To the reader: each result here is what a machine-learned model estimates the named functional would give, not a calculation or measurement. Some random noise has been added.

The entry for the nearest-neighbour pair of an extra Cu atom between lattice sites and Be occupying one Si site in SiGe, ordered as zinc blende (the real alloy is random) records the ML-predicted HSE06 neutral complex binding energy as 1.5 eV.
ML-predicted HSE06 puts the pairing energy (isolated neutral defects minus neutral pair, positive if bound) for the first-neighbour pair formed by the Ca-on-Ge substitution and one Nb atom in place of a host Ge atom in SiGe, ordered as zinc blende (the real alloy is random) at about 1.59 eV.
For reference, the ML-predicted HSE06 pair binding energy (energy of the isolated neutral defects minus that of the neutral pair) for a pair of adjacent defects in Si comprising the W interstitial and Ge on a host lattice site is about 0.3 eV.
The ML-predicted HSE06 result for the neutral-pair binding energy (positive when the pair is more stable than its separate neutral parts) of the Hf interstitial directly beside an extra W atom between lattice sites in Si is about 1.2 eV.
Turning to Sr substituting for Si paired with an extra Pt atom between lattice sites at nearest-neighbour distance in SiGe, ordered as zinc blende (the real alloy is random), the ML-predicted HSE06 neutral-pair binding energy amounts to about 2.58 eV.
For SiGe (F-43m) with a single As atom replacing Ge sitting right next to an interstitial Pt atom, we find the ML-predicted HSE06 pair binding strength (energy by which the neutral pair lies below its separate neutral constituents) to be 0.21 eV.
The value we adopt for the ML-predicted HSE06 total neutral-cluster binding energy of a vacancy with one Te and one Mg on neighbouring lattice sites in Ge is 4.5 eV.
